Compound & Space group & Functional & Predicted band gap [eV] \\
\hline
CuFr₂O₂ & No. 139 & ML-r²SCAN+rVV10 & 0.23 \\